ML-r²SCAN+rVV10 predicts that Ge0.13As0.54Te0.17Se0.16 glass (remark: a learned potential made the glass) has a density of 4.89 g cm⁻³.

ML-r²SCAN+D3 gives Ge0.4As0.05Se0.47S0.08 glass (remark: a learned potential made the glass) a predicted Eg excluding tail states of 1.58 eV.

ML-r²SCAN+rVV10 predicts that ML SnSe2 supported on Cu(111) has a rigid work of separation of 1.80 J m-2.

ML-r²SCAN gives Mg2Y/AlSb(001) an interfacial energy γ of -0.50 J m-2.

ML-r²SCAN+rVV10 gives BaSnO3(100) with an YSb(100) overlayer (remark: this method failed a lab check) a work of interfacial separation of 1.66 J m-2.

ML-r²SCAN+rVV10 gives C17H11Cl2N3O (P-1) a me* of 6.7 m_e.

ML-r²SCAN+rVV10 gives amorphous La47Ir44Al9 oxide (remark: a learned potential made the glass) a density of 7.20 g cm⁻³.

ML-HSE06 gives YH3 (R-3c) a predicted bandgap energy of 0.34 eV.